ML estimates for materials that may not exist (not calculations).

With ML-r2SCAN, we obtain for the (1 1 0) surface of Mn4Ga6CoAg2Rh3 (space group Pmn21) an adsorption energy E_ads of O at the r2SCAN level of -0.42 eV.
Calculations on P63/mmc Ti3Al(0001) on Pnma IrGe(001), fit 4 with ML-r²SCAN+rVV10 (remark: this method failed a lab check) yield a work of separation per unit area of 4.13 J m-2.